Estimates, from a fitted model

Columns: ML-estimated thermal conductivity [W/(m K)]; ML-estimated formation enthalpy per atom [eV/atom]
FeH₅O₂F₄ (P2₁/c): 2.41 -1.66
TeZn₀.₀₇Mn₀.₉₃: 2.11 -0.54
Ag₄HgTi₂S₇: 0.325 -0.66
Sn₀.₉₇In₀.₀₃S₂: 3.88 -0.52
LaCo₄P₁₂: 9.0 -0.60
BaIn3H3O7: 2.42 -1.82
ScInO₃ (R-3c): 11.2 -2.90
Al₀.₀₉₈Mg₀.₉₄₂₈Cu₀.₀₁₉₂Si₀.₉₄O₂.₉₈₉: 6.4 -3.18
SnBaO₂: 1.99 -2.26
Mg₄ErB₃O₁₀: 3.46 -3.12
LiHfHg (F-43m): 19.0 -0.26
SmYO₂Se: 5.7 -3.48
Rh4C3: 15.4 0.08
HoCr₄Ga₈: 6.0 -0.25
TlYS3 (Immm): 1.34 -1.31
FeCoSb: 18.2 -0.09
GaBi₃Se₆: 0.492 -0.42
CrGeSe₃: 2.78 -0.54
AgGd(WO₄)₂: 1.89 -2.37
InSe₃ (Cmcm): 1.07 -0.40
Na3AgSe2: 1.40 -0.99
Pb₀.₆₄Sn₀.₃₆S: 0.62 -0.51
Nd2FeHO5: 3.45 -2.77
BaIn₂GeS₆: 0.82 -1.08
Sr₂Ca(YO₃)₂: 2.09 -3.51
MnISe₃: 1.21 -0.37
Be₃AlSb₃: 11.7 -0.05
Na₃GaB₂O₆: 2.10 -2.42
Gd3O8PrPt: 2.06 -3.09
PrErSe3 (Cmcm): 1.18 -2.13
Al3In2As5: 7.4 -0.47
Na₂MgH₆C₄N₄O₃: 2.24 -0.72